Estimated by a model fitted to DFT

ML-estimated hybrid DFT (HSE06) gives the P_O–Be_Hf center in m-hafnia (remark: shallow levels aren't counted) a transition level (5+/3+) above Ev of 1.36 eV.